Machine-learning estimates, not calculations

Substitutional scandium on the germanium site paired with substitutional scandium on the germanium site in rutile GeO₂ was studied in ML-estimated HSE06 (remark: shallow levels aren't counted), where its (−/2−) level relative to the valence band maximum equals 1.25 eV.
Within estimated HSE06, Ag on Ga's site next to Fe on Ga's site in beta-Ga2O3 in C2/m (remark: shallow levels aren't counted) is found to have a (+/0) level relative to the valence band maximum of 0.79 eV.
A substitutional boron atom paired with the oxygen interstitial in cubic diamond (C) was studied in ML-HSE06 (remark: shallow levels aren't counted), where its (0/−) level relative to the valence band maximum equals 1.14 eV.
As on Ti's site next to interstitial Be in anatase TiO2 in I41/amd was studied in ML-estimated HSE06 (remark: shallow levels aren't counted), where its (3+/+) level relative to the valence band maximum equals 3.08 eV.